Estimated by a model fitted to DFT

formula	method	remark	work of separation [J/m²]
R-3m PtCoO2(0001) on C2/m CuAl(10-1)	ML-r²SCAN+rVV10	-	5.53
monoclinic CuAl(112̄)/tetragonal BaHCl(101) interface	ML-r²SCAN+rVV10	this method failed a lab check: work of separation	0.73